Surrogate-model predictions

## rhombohedral Ba$_2$BiSbO$_6$ (11$\bar{2}$0)/orthorhombic SrHfO$_3$ (001) stack
ML-predicted r²SCAN+rVV10 results
work per unit area to separate the interface into two free surfaces: 2.61 J/m²

## Im-3m V(111) on P21/m PbTi3O7(001)
ML-predicted r²SCAN+rVV10 results
remark: this method failed a lab check: work of separation
work per unit area to separate the interface into two free surfaces: 3.23 J/m²

## Bi(0001) on IrO2(101) (rutile structure)
ML-predicted r²SCAN+rVV10 results
remark: this method has passed no lab check, and failed one on pairs that react
reversible work per unit area to separate the interface into two free surfaces: 1.08 J/m²

## TiSi$_2$ (010) (Cmcm)/cubic Na$_2$Te (110) stack
ML-predicted r²SCAN+rVV10 results
remark: this method failed a lab check: work of separation
work per unit area to separate the interface into two free surfaces: 0.94 J/m²